Predictions of a model fitted to DFT for materials that may not exist.

Task: estimate the ML-DFT-HSE06 result for Be4AgSbO7(11-20) surface (P63mc) (from the bulk band edges).
Answer: ionization energy 7.5 eV

Task: estimate the ML-r2SCAN+D4 result for BiO2Li2F (Pc).
Answer: formation energy -2.2 eV atom⁻¹

Task: estimate the ML-DFT-r2SCAN result for Ce (R-3m).
Answer: plasma energy 3.9 eV

Q: What does ML-DFT-r2SCAN give for the Hf3Ti/a-ZrO2 interface, interfacial oxygen 2 nm⁻² (remark: a learned potential made the glass)?
A: The W_sep (unrelaxed) is 4.4 J/m².

Q: What does ML-r2SCAN with HSE06's shift give for Al2O3-SiO2-TeO2-BaO glass (30.5 mol% TeO2, 22 mol% Al2O3 and 13.4 mol% BaO, balance SiO2) (remark: a learned potential made the glass; this method failed a lab check)?
A: The estimated optical band gap (Tauc) is 4.3 eV.

Q: What does ML-HSE06+D3 give for CsBaSb (Pnma)?
A: The formation energy is -1.0 eV atom⁻¹.

Task: estimate the ML-r2SCAN+rVV10 with HSE06 band edges result for a thallium-on-oxygen antisite (Tl(O)) in Tl3BO3 (thallium(I) orthoborate) (P21/m) (in the growth that favours it most) (remark: further charges may be stable).
Answer: defect formation energy at mid-gap 2.2 eV

Task: estimate the ML-DFT-r2SCAN result for Ag2SiAs(11-23) surface (P-6m2).
Answer: γ_surf 0.5 J/m²

Q: What does ML-r2SCAN+rVV10 give for Bi4BaRb2 (C2/m)?
A: The shear elastic modulus is 9 GPa.

Task: estimate the ML-r2SCAN with HSE06 band edges result for chlorine replacing selenium (Cl(Se)) in PtGeSe (Pca21) (remark: further charges may be stable).
Answer: E(-/0) - E_VBM 1.0 eV

Task: estimate the ML-DFT-r2SCAN result for Ba3AlO4 (I4/mcm).
Answer: formation energy -2.8 eV atom⁻¹

Task: estimate the ML-DFT-PBEsol result for ZnPt3Ba (Pnc2).
Answer: formation energy -0.6 eV atom⁻¹

Task: estimate the ML-HSEsol result for CdGeP2 (cadmium germanium diphosphide) (I-42d).
Answer: optical permittivity ε_opt 10

Task: estimate the ML-DFT-r2SCAN result for a neutral cadmium-site vacancy (V(Cd)) in CdMg11Sc (C2/m) (Cd-rich).
Answer: formation enthalpy 1.3 eV

Q: What does ML-DFT-r2SCAN give for FeMoSb(331) surface (F-43m)?
A: The electron work function is 4.3 eV.

Task: estimate the ML-r2SCAN and HSE06 result for Mn2TeS (I4/mmm).
Answer: static relative permittivity 12

Task: estimate the ML-r2SCAN+rVV10 with HSE06 band edges result for zircon-type HfSiO4 (110) with a cubic KCl (100) overlayer, lattice match 2.
Answer: VBO (film relative to the substrate) 1.0 eV

Task: estimate the ML-DFT-r2SCAN result for Se53S41In6 glass (remark: a learned potential made the glass).
Answer: static dielectric constant ε0 8

Task: estimate the ML-DFT-HSE06 result for a rubidium-site vacancy (V(Rb)) in Ti2Pb2Rb2O7 (P-3m1) (remark: further charges may be stable).
Answer: E(-/0) - E_VBM 0.5 eV

Task: estimate the ML-r2SCAN with HSE06 band edges result for an oxygen-site vacancy (v(O)) in VPd2LaO6 (P-1) (remark: further charges may be stable).
Answer: E(0/+) - E_VBM 1.1 eV

Q: What does ML-r2SCAN with HSE06 band edges give for a zinc-site vacancy (V(Zn)) in Zn7CdS8 (F-43m) (in the growth that favours it most) (remark: further charges may be stable)?
A: The defect formation energy at mid-gap is 1.2 eV.

Task: estimate the ML model of the study of adsorption in HSE06 (starting from r2SCAN's structures) result for Ti5C2(100) surface (C2/c).
Answer: adsorption energy E_ads of H at the HSE06 level -1.3 eV

Task: estimate the ML-DFT-HSE06 result for Ge0.85Ti0.15O2 glass (remark: a learned potential made the glass).
Answer: estimated gap with tail states 4.8 eV

Task: estimate the ML-DFT-r2SCAN result for Ba2LaPO6 (R-3).
Answer: average electron effective mass 1.1 m_0

Task: estimate the ML-r2SCAN+rVV10 with HSE06 band edges result for the TaC (100)/1L-ZrSe2 junction (remark: this method failed a lab check).
Answer: electron barrier height 0.2 eV

Task: estimate the ML-HSE06 with spin-orbit coupling result for Cu2AsS4 (I-42m).
Answer: estimated Eg 0.0 eV

Q: What does ML-HSE06 + spin-orbit coupling give for Zn0.5625Mg0.4375Se/In0.125Al0.3125Ga0.5625As0.5625Sb0.4375 on GaAs(110) (remark: this method failed a lab check)?
A: The VBO (first layer relative to the second layer) is -1.9 eV.

Q: What does ML-DFT-r2SCAN give for the (20-21) surface of Hf6ThAl2Rh (P-62m)?
A: The electron work function is 3.8 eV.

Task: estimate the ML-DFT-r2SCAN result for Ru5MoZr6 (C2/c).
Answer: estimated Eg 0.0 eV

Q: What does ML-DFT-r2SCAN give for TaCaGe (P213)?
A: The estimated Eg is 0.0 eV.

Q: What does ML-DFT-r2SCAN give for Cu2LiSbTe4 (I-42m) (at 300 K)?
A: The isotopically pure lattice thermal conductivity is 4 W m⁻¹ K⁻¹.

Task: estimate the ML-RPBE result for BaV2SiNi10Ir2(101) surface (P2/m).
Answer: Cl adsorption energy (RPBE) -1.8 eV